Estimates for ideal, clean interfaces

| Crystal | Theory | Remark | Result |
|---|---|---|---|
| ZrN(100) [Fm-3m]/CdS(100) [F-43m] | ML-estimated r2SCAN+rVV10 | this method failed a lab check: work of separation | separation work 1.03 J/m2 |
| Nb3Au(110) [Pm-3n]/Ge2ON2(110) [Cmc21] | ML-estimated r2SCAN+rVV10 | this method failed a lab check: work of separation | separation work 3.49 J/m2 |
| Cu(100) [Fm-3m]/LiOH(001) [P4/nmm] | ML-estimated r2SCAN+rVV10 | this method failed a lab check: work of separation | separation work 0.36 J/m2 |
| P63/mmc Ru2B3(10-12) on Pnma GaO2H(100) | ML-estimated r2SCAN+rVV10 | this method failed a lab check: work of separation | separation work 1.13 J/m2 |
| Mo(110) deposited on TiO2(101) (rutile type) | ML-estimated r2SCAN+rVV10 | this method failed a lab check: a work of adhesion's change between two substrates | ideal work of separation (W_sep) 2.5 J/m2 |
| TiN(100) [Fm-3m]/ZnGeAs2(100) [I-42d] | ML-estimated r2SCAN+rVV10 | this method failed a lab check: work of separation | separation work 1.05 J/m2 |
| WO3(001) [P4/nmm]/TmOI(001) [P4/nmm] | ML-estimated r2SCAN+rVV10 | - | separation work 0.2 J/m2 |
| NbBO4(100) [I41/amd]/ZnGeAs2(101) [I-42d] | ML-estimated r2SCAN+rVV10 | - | separation work 0.77 J/m2 |